- zinc vanadium oxide Zn₃V₂O₈ (space group P4₃32, no. 212): ML-DFT-r2SCAN static dielectric constant 12.4
- amorphous Hf₆₀Pt₄₀ (at.%, 2.445 g/cm3): ML-DFT-r2SCAN (remark: a learned potential made the glass) dielectric constant κ (static) 17.7
- wurtzite-derived Mg₂PN₃, lithium substitutional on magnesium (Li_Mg): ML-r2SCAN with HSE06 band edges (remark: further charges may be stable) (0/-1) level relative to the valence band maximum 0.73 eV
- P-3m1 Ho2O2Se(01-11) on R-3m KLuS2(10-14), fit 4: ML-r2SCAN+rVV10 with HSE06 band edges (remark: 4f levels left out) barrier height for holes going from the film to the substrate 0.43 eV
- barium palladium fluoride BaPdF₄ (space group I4/mcm, no. 140): ML-DFT-r2SCAN hole effective mass m_p* 13.3 mₑ
- lithium bismuth vanadium oxide LiBi₂VO₆ (space group Cc, no. 9), (1 1 1) slab, from the bulk band edges: ML-DFT-r2SCAN ionization potential 6.41 eV
- CaO(O₂) (space group C2/m, no. 12): ML-DFT-r2SCAN ion-clamped dielectric constant 3.01
- amorphous 63.3Ta₂O₅·20.2Sc₂O₃·16.5SiO₂: ML-DFT-HSE06 (remark: a learned potential made the glass) estimated band gap E_g including band-tail states 4.75 eV
- amorphous 35.1Al₂O₃·64.9GeO₂: ML-r2SCAN+rVV10 (remark: a learned potential made the glass) ρ 3.82 g/cm³
- amorphous Al2Ca2O5 on monolayer WSe2: ML-r2SCAN with hybrid band edges (remark: a learned potential made the glass; this method failed a lab check) conduction band discontinuity (barrier for electrons) 2.56 eV
- palladium aluminum germanide Pd₅AlGe (space group P4/mmm, no. 123), (0 0 1) slab: ML-RPBE energy of hydrogen adsorption with the revised Perdew–Burke–Ernzerhof (RPBE) functional -0.25 eV
- Zn(0001) on ZnAl2O4(001) (spinel structure): ML-r2SCAN+rVV10 with HSE06 band edges Schottky barrier Φ_n 2.36 eV
- C₁₂H₁₀Br₃N₂Sb (space group P-1, no. 2): ML-DFT-HSE06 estimated electronic band gap 2.58 eV
- Sb₂(SO₄)₃ (space group P2₁/c, no. 14), carbon substitutional on antimony (C_Sb), in the growth limit that most favours this defect: ML-r2SCAN with HSE06 band edges (remark: further charges may be stable) E_form (E_F at midgap) 2.13 eV
- tetragonal Ti₅Si₄ (100) on top of tetragonal CdSnAs₂ (100): ML-r2SCAN+rVV10 (remark: this method failed a lab check) work of separation W_sep 2.37 J/m²
- cesium silver telluride Cs₃AgTe₂ (space group Cc, no. 9): ML-r2SCAN+rVV10 conduction-band effective mass 0.35 mₑ
- amorphous 30.3Al₂O₃·48.5SiO₂·21.2P₂O₅: ML-r2SCAN+rVV10 (remark: a learned potential made the glass) Young's modulus E 71 GPa
- PdBi₂ contact to MoSi₂N₄ monolayer: ML-r2SCAN+rVV10 unrelaxed work of separation W_sep 0.31 J/m²
- Hf (space group P6₃/mmc, no. 194), dilute solid solution of chromium: ML-DFT-r2SCAN heat of solution ΔH_sol from the pure element 0.82 eV
- intermetallic BaSrZn₃Ag₆ (space group Pm, no. 6), neutral zinc vacancy defect (Vac_Zn), Zn-rich growth conditions: ML-DFT-r2SCAN formation energy E_f 0.69 eV
- LuSc₅B₃N₃ (space group R3m, no. 160): ML-DFT-r2SCAN estimated electronic band gap 0.00 eV
- cubic ScSe (100) on top of cubic FeNi₃ (111): ML-r2SCAN+rVV10 (remark: this method failed a lab check) work of separation W_sep 2.19 J/m²
- Ir (111)–Si-terminated La₂SiO₅ (010) interface: ML-r2SCAN+rVV10 with HSE06 band edges Schottky barrier Φ_n 2.89 eV
- LuTiCuO3 (space group R3m): ML-DFT-r2SCAN shear modulus μ 48.7 GPa